Approximate values: calculated results with some random noise added.

Property: E_seg,min; system: the Rh host with Li solute at T = 900 K; approximate DFT (r2SCAN) value: 0.12 eV.
For the E_seg,min for the Au host with Li solute at T = 500 K, the approximate DFT (r2SCAN) value is about -0.3 eV.
Based on approximate DFT (r2SCAN), the E_seg,min for the Mo host with K solute at T = 400 K is estimated at about -2.78 eV.
Turning to the Ag host with Zn solute at T = 550 K, the approximate DFT (r2SCAN) E_seg,min amounts to -0.4 eV.
The approximate DFT (r2SCAN) data give the E_seg,min for the Pd host with Mg solute at T = 650 K as about 0.09 eV.
For the Ir host with Zr solute at T = 750 K, approximate DFT (r2SCAN) gives the E_seg,min as -1.1 eV.
For the E_seg,min of the Ni host with Be solute at T = 500 K, approximate DFT (r2SCAN) yields -0.61 eV.
If approximate DFT (r2SCAN) is used for Ba in Ru at 850 K, the resulting E_seg,min is about -2.6 eV.
We consider the Rh host with Bi solute at T = 450 K, for which the approximate DFT (r2SCAN) E_seg,min is about -1.0 eV.
Note that the approximate DFT (r2SCAN) E_seg,min for the Mo host with Pd solute at T = 900 K is about -1.72 eV.
